Values estimated by a neural network

| Compound | Symmetry | Method | Result |
|---|---|---|---|
| CuSb9Mo2Pt12 | Ibam | ML-r2SCAN+rVV10 | energy of formation -0.30 eV per atom |
| FeSeS | Pmn2_1 | ML-r2SCAN meta-GGA | hole mass 0.99 m_e |